Properties predicted by machine learning:

the BaHf0.75Ti0.25O3/PbZr0.5Hf0.5O3 heterojunction, (001) orientation, at the in-plane lattice constant of LaYO3 was studied in an ML model of a dielectric-dependent hybrid+SOC (remark: this method failed a lab check), where its hole barrier from the first layer into the second equals -0.70 eV.

the potassium tantalate/potassium metaantimonate heterojunction, (001) orientation, at the in-plane lattice constant of PbSnO3 was studied in an ML model of a dielectric-dependent hybrid+SOC (remark: this method failed a lab check), where its hole barrier from the first layer into the second equals 0.10 eV.

Within an ML model of a dielectric-dependent hybrid+SOC, the β-(In0.125Ga0.875)2O3/β-Al0.25In0.5Ga1.25O3 heterojunction, (001) orientation, at the in-plane lattice constant of β-Ga2O3 (remark: this method failed a lab check) is found to have a hole barrier from the first layer into the second of -0.18 eV.

the Sr0.5Ca0.5Zr0.5Ti0.5O3/calcium stannate heterojunction, (001) orientation, at the in-plane lattice constant of LSAT was studied in an ML model of a dielectric-dependent hybrid+SOC (remark: this method failed a lab check), where its hole barrier from the first layer into the second equals 0.60 eV.

Within an ML model of a dielectric-dependent hybrid+SOC, the β-(In0.125Ga0.875)2O3/β-AlIn0.25Ga0.75O3 heterojunction, (−201) orientation, at the in-plane lattice constant of β-Ga2O3 (remark: this method failed a lab check) is found to have a hole barrier from the first layer into the second of 0.20 eV.

the Y0.5Bi0.5LuO3/YGa0.75In0.25O3 heterojunction, (001) orientation, at the in-plane lattice constant of BaSnO3 was studied in an ML model of a dielectric-dependent hybrid+SOC (remark: this method failed a lab check), where its hole barrier from the first layer into the second equals 0.98 eV.

the potassium tantalate/calcium zirconate heterojunction, (001) orientation, at the in-plane lattice constant of Sr0.5Pb0.5Zr0.5Sn0.5O3 was studied in an ML model of a dielectric-dependent hybrid+SOC (remark: this method failed a lab check), where its hole barrier from the first layer into the second equals 0.47 eV.

Within an ML model of a dielectric-dependent hybrid+SOC, the SrZr0.5Sn0.5O3/Ca0.5Pb0.5SnO3 heterojunction, (001) orientation, at the in-plane lattice constant of CaZrO3 (remark: this method failed a lab check) is found to have a hole barrier from the first layer into the second of -1.34 eV.

Within an ML model of a dielectric-dependent hybrid+SOC, the lead titanate/yttrium indium oxide heterojunction, (001) orientation, at the in-plane lattice constant of YGaO3 (remark: this method failed a lab check) is found to have a hole barrier from the first layer into the second of 1.00 eV.

Within an ML model of a dielectric-dependent hybrid+SOC, β-Al0.5In0.5GaO3/β-Al0.75Ga1.25O3 on β-Al2Se3(001) (remark: this method failed a lab check) is found to have a hole barrier from the first layer into the second of 0.25 eV.

the potassium metaantimonate/CaHf0.5Ti0.5O3 heterojunction, (001) orientation, at the in-plane lattice constant of BaHf0.25Ti0.75O3 was studied in an ML model of a dielectric-dependent hybrid+SOC (remark: this method failed a lab check), where its hole barrier from the first layer into the second equals -0.22 eV.

Within an ML model of a dielectric-dependent hybrid+SOC, the KTa0.25Nb0.75O3/AgTa0.5Nb0.5O3 heterojunction, (001) orientation, at the in-plane lattice constant of KSbO3 (remark: this method failed a lab check) is found to have a hole barrier from the first layer into the second of -0.65 eV.

the BiGaO3/sodium tantalate heterojunction, (001) orientation, at the in-plane lattice constant of PbHf0.5Ge0.5O3 was studied in an ML model of a dielectric-dependent hybrid+SOC (remark: this method failed a lab check), where its hole barrier from the first layer into the second equals 0.92 eV.

the β-(Al0.25Ga0.75)2O3/β-Al1.25In0.25Ga0.5O3 heterojunction, (−201) orientation, at the in-plane lattice constant of β-AlIn0.25Ga0.75O3 was studied in an ML model of a dielectric-dependent hybrid+SOC (remark: this method failed a lab check), where its hole barrier from the first layer into the second equals 0.07 eV.

β-Al1.5Ga0.5O3/β-Ga2O3 on β-Al0.25Ga1.75O3(010) was studied in an ML model of a dielectric-dependent hybrid+SOC (remark: this method failed a lab check), where its hole barrier from the first layer into the second equals -0.13 eV.

the Ca0.5Pb0.5GeO3/Sr0.5Ca0.5Sn0.25Ti0.75O3 heterojunction, (001) orientation, at the in-plane lattice constant of GdScO3 was studied in an ML model of a dielectric-dependent hybrid+SOC (remark: this method failed a lab check), where its hole barrier from the first layer into the second equals 1.01 eV.

the BiAl0.25Y0.75O3/potassium tantalate heterojunction, (001) orientation, at the in-plane lattice constant of NaNbO3 was studied in an ML model of a dielectric-dependent hybrid+SOC (remark: this method failed a lab check), where its hole barrier from the first layer into the second equals 1.25 eV.

Within an ML model of a dielectric-dependent hybrid+SOC, the La0.5Y0.5Al0.5In0.5O3/YGa0.75Lu0.25O3 heterojunction, (001) orientation, at the in-plane lattice constant of SrZr0.25Ti0.75O3 (remark: this method failed a lab check) is found to have a hole barrier from the first layer into the second of -0.18 eV.

the La0.5Y0.5Al0.5In0.5O3/Ba0.5Pb0.5TiO3 heterojunction, (001) orientation, at the in-plane lattice constant of LaInO3 was studied in an ML model of a dielectric-dependent hybrid+SOC (remark: this method failed a lab check), where its hole barrier from the first layer into the second equals -0.86 eV.

Within an ML model of a dielectric-dependent hybrid+SOC, the sodium niobate/lanthanum scandate heterojunction, (001) orientation, at the in-plane lattice constant of KSbO3 (remark: this method failed a lab check) is found to have a hole barrier from the first layer into the second of 0.03 eV.

the β-Al0.5In0.25Y1.25O3/β-Ga2O3 heterojunction, (−201) orientation, at the in-plane lattice constant of β-Ga2O3 was studied in an ML model of a dielectric-dependent hybrid+SOC (remark: this method failed a lab check), where its hole barrier from the first layer into the second equals 0.07 eV.

Within an ML model of a dielectric-dependent hybrid+SOC, the strontium zirconate/sodium antimonate heterojunction, (001) orientation, at the in-plane lattice constant of La0.5Y0.5ScO3 (remark: this method failed a lab check) is found to have a hole barrier from the first layer into the second of 0.11 eV.

the KNb0.25Sb0.75O3/CaHf0.5Sn0.5O3 heterojunction, (001) orientation, at the in-plane lattice constant of BaHf0.25Ge0.75O3 was studied in an ML model of a dielectric-dependent hybrid+SOC (remark: this method failed a lab check), where its hole barrier from the first layer into the second equals 0.13 eV.

Within an ML model of a dielectric-dependent hybrid+SOC, PbZrO3/SrZr0.25Ti0.75O3 on NaTaO3(001) (remark: this method failed a lab check) is found to have a hole barrier from the first layer into the second of 1.06 eV.

Within an ML model of a dielectric-dependent hybrid+SOC, the KTa0.5Sb0.5O3/Ca0.5Pb0.5SnO3 heterojunction, (001) orientation, at the in-plane lattice constant of CaZr0.75Ti0.25O3 (remark: this method failed a lab check) is found to have a hole barrier from the first layer into the second of -1.18 eV.

the Ba0.5Sr0.5HfO3/BiLuO3 heterojunction, (001) orientation, at the in-plane lattice constant of La0.5Bi0.5In0.5Y0.5O3 was studied in an ML model of a dielectric-dependent hybrid+SOC (remark: this method failed a lab check), where its hole barrier from the first layer into the second equals -1.27 eV.

Within an ML model of a dielectric-dependent hybrid+SOC, the β-AlGaO3/β-(Al0.375Ga0.625)2O3 heterojunction, (010) orientation, at the in-plane lattice constant of β-Al0.25In0.25Ga1.5O3 (remark: this method failed a lab check) is found to have a hole barrier from the first layer into the second of -0.03 eV.

the Y0.5Bi0.5Al0.75Sc0.25O3/strontium titanate heterojunction, (001) orientation, at the in-plane lattice constant of SrSn0.5Ti0.5O3 was studied in an ML model of a dielectric-dependent hybrid+SOC (remark: this method failed a lab check), where its hole barrier from the first layer into the second equals 0.36 eV.

β-Al0.5In0.25Ga1.25O3/β-Al1.25In0.25Ga0.5O3 on β-Ga2O3(001) was studied in an ML model of a dielectric-dependent hybrid+SOC (remark: this method failed a lab check), where its hole barrier from the first layer into the second equals 0.29 eV.

the β-(Al0.75In0.25)2O3/β-(Al0.25Ga0.75)2O3 heterojunction, (001) orientation, at the in-plane lattice constant of β-Al0.5Ga1.5O3 was studied in an ML model of a dielectric-dependent hybrid+SOC (remark: this method failed a lab check), where its hole barrier from the first layer into the second equals -0.21 eV.

Within an ML model of a dielectric-dependent hybrid+SOC, the β-Ga2O3/β-(Al0.625Ga0.375)2O3 heterojunction, (010) orientation, at the in-plane lattice constant of β-Lu2O3 (remark: this method failed a lab check) is found to have a hole barrier from the first layer into the second of 0.11 eV.

Within an ML model of a dielectric-dependent hybrid+SOC, β-Al0.25Ga1.75O3/β-Al1.25In0.25Ga0.5O3 on β-AlGaO3(−201) (remark: this method failed a lab check) is found to have a hole barrier from the first layer into the second of 0.04 eV.